Surrogate-model predictions

Task: estimate the ML-estimated r²SCAN+rVV10 result for body-centered cubic radium (110)/hexagonal magnesium (0001).
Answer: work of separation 0.89 J/m²